- DyClF2 [R-3m, No. 166]: ML-HSE06+D3 (remark: 4f levels left out) predicted band gap with SOC 7.19 eV
- Tl5V6Si2Sn10Ge [P4mm, No. 99]: ML-r²SCAN predicted band gap with SOC 0.00 eV
- Ta2Ti4Zn3C3 [C2/c]: ML-r²SCAN predicted band gap with SOC 0.00 eV
- Cu5AlO3S [P-3m1, No. 164]: ML-HSE06 predicted band gap with SOC 1.22 eV
- La6BiSb5 [C2/m, No. 12]: ML-r²SCAN+rVV10 predicted band gap with SOC 0.00 eV
- K4Pu3ZrSe8 [R-3m, No. 166]: ML-r²SCAN+rVV10 predicted band gap with SOC 0.00 eV
- Mn5La [Cmmm, No. 65]: ML-r²SCAN predicted band gap with SOC 0.00 eV
- Rh2Al2SiAs [P4mm, No. 99]: ML-HSE06 predicted band gap with SOC 0.00 eV
- Pt8Ni2Sn [C2/m, No. 12]: ML-r²SCAN predicted band gap with SOC 0.00 eV
- NiMn2V3(PO4)6 [R3, No. 146]: ML-r²SCAN+U predicted band gap with SOC 0.97 eV
- ZrZn2Pt2Se [P-3m1, No. 164]: ML-r²SCAN predicted band gap with SOC 0.00 eV
- La2CuZn4Ga3 [P-4m2, No. 115]: ML-r²SCAN predicted band gap with SOC 0.00 eV
- Ba5Ta8Nb12O55 [Cc, No. 9]: ML-HSE06 predicted band gap with SOC 3.92 eV
- Cu9Zn2Cd [P4/mmm]: ML-r²SCAN predicted band gap with SOC 0.00 eV
- Y18Ga10Se21S21 [P63, No. 173]: ML-HSE06 predicted band gap with SOC 2.59 eV
- Cu3Ga2Sn3 [Immm]: ML-r²SCAN predicted band gap with SOC 0.00 eV
- In3FePd3Rh2 [P2, No. 3]: ML-r²SCAN predicted band gap with SOC 0.00 eV
- Sr2OSe [R-3m, No. 166]: ML-HSE06 predicted band gap with SOC 3.24 eV
- PdSn2Au [P4/mmm, No. 123]: ML-r²SCAN predicted band gap with SOC 0.00 eV
- CrWIrPt [Cmmm, No. 65]: ML-r²SCAN predicted band gap with SOC 0.00 eV
- Sn3Sb2As [I4/mmm, No. 139]: ML-r²SCAN+rVV10 predicted band gap with SOC 0.00 eV
- TaPt4As2 [P42/mnm]: ML-r²SCAN predicted band gap with SOC 0.00 eV
- Na2CaZn15FeS18 [P21/m, No. 11]: ML-GW (G0W0 from r²SCAN) predicted band gap with SOC 2.17 eV
- Na2InGaTe2Se2 [P21/c, No. 14]: ML-HSE06+D3 predicted band gap with SOC 2.14 eV